Estimated by a model fitted to DFT

wurtzite GaN, Te on N's site next to interstitial N by surrogate HSE06 (remark: shallow levels aren't counted) -> E(+1/0) − E_VBM 1.7 eV
anatase (TiO2), Hf_Ti-Sb_Ti complex by ML-HSE06 -> equilibrium binding energy at mid-gap -0.04 eV
alpha-Al2O3 (space group R-3c), C_O-Li_Al pair by ML-HSE06 -> binding energy evaluated at mid-gap -0.1 eV
HfZrO4 (space group Pc), Ti occupying one Hf site next to Sr on the Hf sublattice, an ordered alloy by ML-predicted HSE06 (remark: shallow levels aren't counted) -> thermodynamic -2/-3 level above the valence band 4.21 eV
zincite (ZnO), nearest-neighbor pair of phosphorus on the zinc site and gallium on the zinc site by ML-HSE06 (remark: shallow levels aren't counted) -> +4/+2 level relative to the VBM 1.33 eV
wurtzite AlN, Mn occupying one Al site paired with Hf occupying one Al site at nearest-neighbour distance by ML-predicted HSE06 (remark: shallow levels aren't counted) -> ε(+2/+1) referenced to the valence band edge 0.76 eV
bulk 2H-WS2, nearest-neighbor pair of antimony at a tungsten site and substitutional niobium on the tungsten sublattice by ML-predicted HSE06 (remark: shallow levels aren't counted) -> ε(-1/-2) − E_V 0.31 eV
rutile SnO2, nearest-neighbour pair of a single Co interstitial and the Re_Sn substitutional defect by ML-estimated HSE06 -> fixed-charge binding energy for Re_Sn(+1) + Co_i(+1) → Re_Sn–Co_i(+2) -0.22 eV